Ru2Ag2Sc14Mg9Ca3 in P-3 by ML-r2SCAN -> CIELAB lightness L* 79
AgMg2Si3 in P3m1 by ML-r2SCAN -> CIELAB lightness L* 73